crystal; space group; case; functional; remark; result
AlSrCuS₃; C2/c, #15; temperature: 300 K; ML-r2SCAN meta-GGA; -; κ_L (isotopically pure) 1.7 W/(m K)
NpPd2Cl2; C2/m; -; ML-HSE06 hybrid DFT; -; estimated energy gap 0.0 eV
non-crystalline Ge₀.₃₈Sb₀.₁₅Se₀.₄₇; -; -; ML-r2SCAN with HSE06's shift; "a learned potential made the glass; this method failed a lab check"; estimated Tauc gap 0.7 eV
Ca6SnO8; Fm-3m; (210) surface, from the bulk band edges; ML-HSE06 hybrid DFT; -; IP 5.9 eV